- AlTiMgON glass (24.1 at.% Al, 15.7 at.% Ti, 6.5 at.% Mg, 12.9 at.% O and 40.8 at.% N): ML-r2SCAN+rVV10 (remark: a learned potential made the glass) formation energy -1.8 eV/atom
- Si0.147B0.779C0.074:H glass (5 at.% H, density 2.315 g/cm³): ML-r2SCAN+rVV10 (remark: a learned potential made the glass) formation energy 0.3 eV/atom
- amorphous B54Al31Ba15 oxide: ML-r2SCAN+rVV10 (remark: a learned potential made the glass) formation energy -2.9 eV/atom
- niobium titanium tantalum oxide glass (Nb0.77Ti0.13Ta0.1O2.435): ML-r2SCAN+rVV10 (remark: a learned potential made the glass) formation energy -2.9 eV/atom
- SiMgLaON glass (25.3 at.% Si, 10.5 at.% Mg, 3.1 at.% La, 52 at.% O and 9.2 at.% N): ML-r2SCAN+rVV10 (remark: a learned potential made the glass) formation energy -2.7 eV/atom
- amorphous Co52Ni18Fe16Ta14: ML-r²SCAN (remark: a learned potential made the glass) formation energy 0.0 eV/atom
- IGTO glass (Ga:Sn:In = 41:30:29): ML-r2SCAN+rVV10 (remark: a learned potential made the glass) formation energy -1.9 eV/atom
- hafnium aluminum gallium oxide glass (Hf0.68Al0.22Ga0.1O1.84): ML-r2SCAN+rVV10 (remark: a learned potential made the glass) formation energy -3.5 eV/atom
- glassy Zr-W (41 at.% W, balance Zr): ML-r²SCAN (remark: a learned potential made the glass) formation energy 0.2 eV/atom
- Se-Si-S glass (8 at.% Si and 6 at.% S, balance Se): ML-r2SCAN+rVV10 (remark: a learned potential made the glass) formation energy 0.0 eV/atom
- Sb-Se-Al-Ge glass (31 at.% Se, 17 at.% Al and 11 at.% Ge, balance Sb): ML-r2SCAN+rVV10 (remark: a learned potential made the glass) formation energy -0.3 eV/atom
- amorphous Si93Sr7 oxynitride with 19% N: ML-r2SCAN+rVV10 (remark: a learned potential made the glass) formation energy -2.6 eV/atom
- SiYAlON glass (28.1 at.% Si, 5.9 at.% Y, 3 at.% Al, 50.5 at.% O and 12.6 at.% N): ML-r2SCAN+rVV10 (remark: a learned potential made the glass) formation energy -2.7 eV/atom
- silicon strontium oxide glass (Si0.69Sr0.31O1.69): ML-r2SCAN+rVV10 (remark: a learned potential made the glass) formation energy -3.1 eV/atom
- BSiLaON glass (25 at.% B, 11.8 at.% Si, 8.6 at.% La, 15.3 at.% O and 39.3 at.% N): ML-r2SCAN+rVV10 (remark: a learned potential made the glass) formation energy -1.6 eV/atom
- Se-Ge-In-Te glass (22 at.% Ge, 13 at.% In and 5 at.% Te, balance Se): ML-r2SCAN+rVV10 (remark: a learned potential made the glass) formation energy -0.3 eV/atom